These calculated values have been blurred a little, so none is exact

- rutile SnO2, indium at a tin site paired with zinc at a tin site: approximate HSE06 (remark: the host may rearrange around In_Sn–Zn_Sn(0); the host may rearrange around In_Sn–Zn_Sn(-1)) E_C − ε(0/-1) 1.75 eV
- rock-salt MgO, single O vacancy with Li substituting for Mg as its nearest neighbour: approximate HSE06 0/-1 transition level relative to the CBM (downward) 1.92 eV
- C-type Sc2O3, N on the O sublattice paired with a single Mg atom replacing Sc at nearest-neighbour distance: approximate HSE06 energy of the +3/+2 transition below the conduction band bottom 4.51 eV
- ZB GaAs, substitutional Ga on the As sublattice beside an As_Ga substitution: approximate HSE06 ε(0/-2) measured down from the conduction band edge 0.01 eV
- zinc-blende InP, Ga on the P site: approximate HSE06 E_C − ε(-1/-2) 0.19 eV
- wurtzite AlN, C-on-N substitution paired with substitutional Hf on the Al site at nearest-neighbour distance: approximate HSE06 E_C − ε(+1/0) 4.28 eV